Machine-learning estimates for real and hypothetical materials (not simulated directly):

We ran ML-r²SCAN shifted to the HSE06 gap on LaNbS$_4$ in No. 88 and found that its V$_d$ is 6.9.

We ran ML-r²SCAN shifted to the HSE06 gap on CsLi$_3$PbO$_4$ in No. 2 and found that its V$_d$ is 13.6.